* NaLiSnGeP2 (R3m): ML-r2SCAN+rVV10 mean lattice thermal conductivity with one isotope of each element at 300 K by the Boltzmann equation in r2SCAN 4.1 W/(m K)
* Y2NiPdO6 (P6_322), temperature: 300 K: ML-r2SCAN+U isotopically pure lattice thermal conductivity 7.0 W/(m K)